Formula, Space group, System, Method, Remark, Result
a-Ge0.14Sb0.13Te0.49Se0.17S0.07, -, -, an ML model of a learned potential, -, ρ 5.12 g/cm³
alpha-chromium, -, dilute solid solution of indium, ML-r2SCAN, -, solution energy relative to the elemental solute 1.23 eV
Be2(NH3)B2N2F4, C2/m, -, ML-r²SCAN+rVV10, -, electron band mass 0.72 m₀
titanium containing dissolved gold at 800 kelvin, -, -, ML-r2SCAN, -, GB segregation free energy -0.33 eV
CuBe2GaTe4 (copper beryllium gallium telluride), Pmn21, temperature: 300, ML-r²SCAN+rVV10, -, "κL (avg., isotopically pure, 300 K, r2SCAN-BTE) 17.5 W m⁻¹ K⁻¹"
LaScO3, Pnma, "(011) surface, from the bulk band edges", ML-r2SCAN, -, ionization potential 5.00 eV
Ho3In4Bi2Br3O12, P4/mmm, (001) surface, ML-r2SCAN, -, E_surf 0.13 J/m^2
intermetallic ZrMo2, Fd-3m, "Mo–Zr antisite pair, charge: 0", ML-r2SCAN, -, formation energy of a close antisite pair 2.10 eV
a-Si0.87Ta0.08Ti0.05O2.04, -, -, an ML model of a learned potential, -, ρ 2.59 g/cm³
"BiLuO3/Pb0.5Ba0.5ZrO3 heterostructure, coherently strained to (001)-oriented AgNbO3", -, -, an ML model of a dielectric-dependent hybrid with spin–orbit coupling, this method failed a lab check, band offset CBM(Ba0.5Pb0.5ZrO3) − CBM(BiLuO3) -0.03 eV
Ti4GaSnMo2N5, Cm, -, ML-r2SCAN, -, B0 192 GPa
CrGaV2O7 (chromium gallium vanadium oxide), Pnma, at a temperature of 300 K, ML-r2SCAN, -, isotopically pure lattice thermal conductivity 7.7 W m⁻¹ K⁻¹
half-Heusler LaPdBi, -, tin incorporated on the bismuth sublattice, ML-DD-RSH-CAM, further charges may be stable, trap level Et − Ev (0/+) 0.01 eV
La2ScInO6 (lanthanum scandium indium oxide), P21/c, -, ML-HSE06, -, estimated Eg 5.92 eV
Mn2MgN2 (manganese magnesium nitride), Ibam, -, ML-r2SCAN, -, formation enthalpy -0.63 eV/atom
a-Ta0.39Pb0.26Hf0.19La0.16O1.855, -, -, ML-r²SCAN+rVV10, a learned potential made the glass, per-atom formation energy -3.02 eV/atom
ordered Cs0.5Na0.5GaBr4, R-3, -, ML-r²SCAN+rVV10, -, electron band mass 0.48 m₀
a-Ge0.25As0.36S0.39, -, -, ML-r²SCAN with HSE06's shift, a learned potential made the glass; this method failed a lab check, estimated Tauc gap 1.33 eV
Tb2CdTe4 (terbium cadmium telluride), Fd-3m, interstitial oxygen atom, ML-HSE06, further charges may be stable; 4f levels left out, trap level Et − Ev (0/+) 0.06 eV
"Au2Ga on top of silicon(111), with segregated S", -, -, ML-r2SCAN, -, interface energy 0.17 J/m^2
CuZnGaSe3 (copper zinc gallium selenide), Cm, lithium incorporated on the zinc sublattice, ML-r²SCAN with HSE06 band edges, further charges may be stable, acceptor ionization energy (−/0) 0.08 eV
Ge/Si0.59375Ge0.40625 on Si0.15625Ge0.84375(001), -, -, ML-HSE06 with spin–orbit coupling, this method failed a lab check, band offset VBM(Ge) − VBM(Si0.59375Ge0.40625) 0.41 eV
GeSeS3, I-42m, -, ML-HSEsol, -, low-frequency dielectric constant 6.30
TlW on amorphous SiO2, -, -, ML-r2SCAN, a learned potential made the glass; this method failed a lab check, EWF 3.84 eV